# Estimates from a network trained on simulations for possibly hypothetical materials (not first-principles results)

[ML-HSE06 hybrid DFT] Mn2SiSe4 (space group Pnma): high-frequency relative permittivity = 6.7
[ML-r2SCAN+rVV10] amorphous C oxynitride with 39% N (remark: a learned potential made the glass): mass per unit volume = 3.3 g cm⁻³
[ML-r2SCAN+rVV10] skutterudite IrAs3(110) on rhombohedral RbSmO2(0001) (remark: this method failed a lab check): separation work = 0.5 J m⁻²
[ML-r2SCAN meta-GGA] Ir2Sn4Y3 (space group C2/m, #12), Ir/Sn site exchange, charge: 0: defect formation energy E_form of a closely spaced antisite pair = 1.6 eV
[ML-HSE06 hybrid DFT] Mn9O32Pm7TiZn2 (space group Imma, #74): high-frequency relative permittivity = 6.2
[ML-r2SCAN meta-GGA] Ag2Al2Sr (space group P4/nmm, #129), (0 0 1) facet: E_vac − E_F = 2.4 eV
[ML-r2SCANh] Cs4GeNa2S6Sr (space group I-42m, #121): high-frequency relative permittivity = 3.5
[ML-r2SCAN+rVV10] Am2BrClH2 (space group P4_2/mmc, #131): B_0 = 43 GPa